These calculated values have been blurred a little, so none is exact

We ran approximate HSE06 on Fe migration by the interstitial mechanism in AlN [P63mc] (wurtzite, charge +2) (remark: At the highest saddle the closed shell isn't the lowest electronic state; If the spin changes on the way, to 4 unpaired electrons, the barrier in r2SCAN could be as low as 1.30 eV; In HSE06 the form with 4 unpaired electrons is 0.10 eV lower, and its own barrier is 1.11 eV; If the spin changes on the way, to 2 unpaired electrons, the barrier in r2SCAN in the smaller cell could be as low as 1.97 eV) and found that its E_mig within the (0 0 1) plane is 3.44 eV.
We ran approximate r2SCAN on magnesium interstitial migration in orthorhombic disilicon dinitride oxide [Cmc2_1, no. 36] (q=+2) and found that its barrier to migration in the [0 0 1] direction is 0.47 eV.